Predictions of a model fitted to DFT (not calculations)

crystal, space group, case, functional, remark, result
"amorphous cobalt-sodium-zirconium (73 at.% Co, 22 at.% Na and 5 at.% Zr)", -, -, ML-DFT (r2SCAN), a learned potential made the glass; the modulus is about 15% above a fully relaxed glass's, elastic modulus 68 GPa
Pm-3m HfIr3(100) grown on I4/mmm BaO2(001), -, -, ML-r2SCAN+rVV10, this method failed a lab check, work of separation W_sep 3.7 J m⁻²
WB on AlGaN2(10-10), -, -, ML-DFT (r2SCAN), -, interfacial energy 2.5 J m⁻²
amorphous S61In15Zn15Ti9 oxide, -, -, ML-r2SCAN+rVV10, a learned potential made the glass, energy of formation ΔEf -2.0 eV atom⁻¹
P42/mnm SnO2(100) grown on Imma NiFe2O4(100) [spinel (110)], -, -, ML-r2SCAN+rVV10 with HSE06 band edges, -, valence band offset (SnO2 relative to NiFe2O4) -1.7 eV
HfSi26C27, F-43m, (100) surface, ML-DFT (r2SCAN), -, ionization potential (IP) 5.1 eV
"interface of In0.6875Al0.0625Ga0.25As with InAs1−xPx (x = 0.875), strained to GaSb (110)", -, -, ML-HSE06 + spin-orbit coupling, this method failed a lab check, conduction band offset (InAs0.125P0.875 relative to In0.6875Al0.0625Ga0.25As) 0.2 eV
non-crystalline Si32.7Al4O46.8N16.4, -, -, ML-r2SCAN with HSE06's shift, a learned potential made the glass; this method failed a lab check, predicted E_Tauc 5.7 eV
orthorhombic MgNi2H3, Cmce, -, ML-DFT (r2SCAN), -, shear modulus μ 59 GPa
Sb4CrS7, C2/m, -, ML-hybrid DFT (HSE06), -, predicted VBM–CBM gap 0.7 eV
"interface of InxGa1−xAs (x = 0.375) with InxGa1−xP (x = 0.6875), strained to InP (001)", -, -, ML-HSE06 + spin-orbit coupling, this method failed a lab check, conduction band offset (In0.6875Ga0.3125P relative to In0.375Ga0.625As) 0.4 eV
Cs2CdPH, P21/m, -, ML-r2SCAN+rVV10, -, predicted VBM–CBM gap 1.8 eV
tetragonal AgAlCl4, I-4, (1 3 2) slab, ML-DFT (r2SCAN), -, ionization potential (IP) 7.6 eV
GeO(SO4), P4122, (100) surface, ML-DFT (r2SCAN), -, ionization potential (IP) 9.2 eV
monoclinic Y4CTe, C2/c, -, ML-DFT (r2SCAN), -, shear modulus μ 31 GPa
Sc4GaC2As, P-6m2, -, ML-DFT (r2SCAN), -, Drude plasma energy ħΩ_p 4.3 eV
"interface of CaxPb1−xTiO3 (x = 0.5) with LaAlxLu1−xO3 (x = 0.5), strained to GdScO3 (001)", -, -, an ML model of a dielectric-dependent hybrid + spin-orbit coupling, this method failed a lab check, conduction band offset (LaAl0.5Lu0.5O3 relative to Ca0.5Pb0.5TiO3) 3.2 eV
film of TiAl on AlN(000-1), -, -, ML-DFT (r2SCAN), -, interfacial energy 1.7 J m⁻²
non-crystalline In19Hf17.5O63.5, -, -, ML-DFT (r2SCAN), a learned potential made the glass, static relative permittivity 18
monoclinic HfTiGa16C14, Cm, "gallium diffusion via vacancies, path: the easiest", ML-r2SCAN on a learned potential's paths, -, E_mig 1.3 eV
Sc3YO, Pm-3m, (111) surface, ML-DFT (r2SCAN), -, work function Φ 3.7 eV
"non-crystalline tin-tellurium-sulfur (27 at.% Sn, 39 at.% Te and 34 at.% S)", -, -, ML-DFT (r2SCAN), a learned potential made the glass, static relative permittivity 24
monoclinic NaAgIn2Se4, Cc, -, ML-GW (G₀W₀@HSE06), -, predicted VBM–CBM gap 2.0 eV
I4/mmm TaNi2(110)/P63/mmc MoSe2(0001) interface, -, -, ML-r2SCAN+rVV10 with HSE06 band edges, this method failed a lab check, electron injection barrier 0.6 eV